Q: What does ML-r2SCAN+rVV10 give for H₈O₆Te₁₀Zn in #15?
A: The effective mass (holes) is 1.09 m_0.